However they are worded, all statements below give machine-learned estimates of the named method's results, not calculations or measurements. Some random noise has been added.

ML-estimated r2SCAN predicts the segregation energy per atom (most stable interface position minus a position inside the semiconductor) for the vanadium interstitial at an interface site in the YZn/Si(001) stack (remark: an idealized interface) to be -2.2 eV.
Using ML-estimated HSE06, we find that the total binding energy (neutral cluster relative to all its separate neutral parts, positive if bound) for a cluster of one C and two N substituted next to a vacancy in germanium is 3.6 eV.
Note on Ba at a site normally held by B and the V_B defect in adjacent positions in the BN (P63/mmc) lattice: pair binding energy (neutral charge states, negative if unbound) with ML-estimated HSE06 is 3.1 eV.
Note on TiAl(101) bonded to HfO2(210) (polar orthorhombic hafnia structure) with 7.0e14 H atoms per square centimetre in between (remark: not checked against measurements): impurity-modified work of separation with ML-estimated r2SCAN is 1.3 J/m2.
For one Br atom in place of a host O atom immediately neighbouring the Ag interstitial in Cu2O (Pn-3m), the ML-estimated HSE06 defect binding energy (pair and separate parts all uncharged, positive means bound) is about 0.99 eV.
Here the film-substrate work of separation (including relaxation, with the impurity remaining on the surface where it is more stable) for the Ru(0001)/zircon-type YVO4(110) interface after the addition of a sheet density of 6.3e14 H atoms per cm² (remark: not checked against measurements) is given by ML-estimated r2SCAN as 0.7 J/m².
We report the ML-estimated HSE06 complex binding energy (sum of the two neutral formation energies minus that of the neutral pair) for SiGe (F-43m) with the Sc-on-Ge substitution sitting right next to an interstitial Fe atom as 2.1 eV.
We report the ML-estimated r2SCAN work of separation for the Co(0001)/monoclinic tungsten trioxide-type WO3(001) interface after the addition of an amount of H equivalent to 1/4 ML (remark: not checked against measurements) as 0.57 J/m2.
The ML-estimated HSE06 functional places the pair binding energy for one Bi atom in place of a host S atom paired with substitutional O on the S site at nearest-neighbour distance in monolayer WS2 (remark: all defects neutral) at about 0.28 eV.
The ML-estimated r2SCAN number for the segregation energy (energy change on moving the dopant from inside the semiconductor to its most stable interface site) of an interface between FeGe (FeSi type) and Ge(001) containing an interstitial Li atom (remark: an idealized interface) is -0.7 eV.
Result for amorphous SnO2 on Si(001) with the Al_i defect at the interface (remark: an idealized interface; a learned potential made the glass), ML-estimated r2SCAN level, interface segregation energy (lowest-energy interface site minus semiconductor bulk site): -5.1 eV.
